Machine-learning estimates for real and hypothetical materials:

At the ML-r2SCANh level, calcium orthostannate (Ca$_2$SnO$_4$) in P2$_1$, monoclinic (remark: without LO-TO splitting) shows a highest Γ-point phonon frequency of 686 cm-1.

At the ML-r2SCAN level, a HgCd$_2$ZnSb$_4$(110) slab in P1, triclinic shows a γ$_{surf}$ of 0.31 J m-2.

At the ML-r2SCAN level, Sr$_2$Mg(CO$_3$)$_3$ in P$\bar{3}$c1, trigonal shows a shear modulus μ of 32.6 GPa.

According to ML-r2SCAN, a GdHg(111) slab in Pm$\bar{3}$m, cubic has a γ$_{surf}$ of 1.03 J m-2.

At the ML-r2SCAN+D3 level, a-GeAsS (atomic ratio Ge:As:S = 31:17:52) (remark: a learned potential made the glass) shows a form. energy of -0.17 eV per atom.

At the ML-HSE06 level, Ba$_3$LiSi$_2$BBr$_4$O$_7$ in P$\bar{1}$, triclinic shows an electronic contribution to the dielectric constant of 2.96.

At the ML-r2SCAN level, an AlZn$_3$(221) slab in Pm$\bar{3}$n, cubic shows a γ$_{surf}$ of 0.76 J m-2.

According to ML-r2SCAN with HSE06 band edges, interstitial H in Be2C in Fm-3m (in the growth that favours it most) (remark: further charges may be stable) has a defect formation enthalpy with the Fermi energy at midgap of 3.16 eV.

According to ML-r2SCAN, a Ga$_2$Ni$_{23}$Sn$_{10}$(105) slab in Immm, orthorhombic has a DFT-r2SCAN OH adsorption energy of -0.35 eV.

At the ML-r2SCAN with HSE06 band edges level, Pd deposited on Si(110), with segregated Ti (remark: this method failed a lab check) shows an electron barrier height of 0.56 eV.

At the ML-r2SCAN level, HfNi$_2$Ge$_2$ in I4/mmm, tetragonal shows an intraband plasma frequency of 5.01 eV.

According to ML-HSE06 with spin–orbit coupling, the In$_{0.375}$Al$_{0.4375}$Ga$_{0.1875}$P–Sn$_{0.125}$Ge$_{0.875}$ heterointerface on Ge(001) (remark: this method failed a lab check) has a CBM of Ge$_{0.875}$Sn$_{0.125}$ relative to In$_{0.375}$Al$_{0.4375}$Ga$_{0.1875}$P of -0.15 eV.